crystal  symmetry  functional  bulk modulus [GPa]
FeMnTiSi2  I-4m2, tetragonal  ML-r2SCAN meta-GGA  152